| crystal | symmetry | functional | static k value |
|---|---|---|---|
| bismuth platinate | I4_1/a | ML-r²SCAN+U and HSE06 | 27 |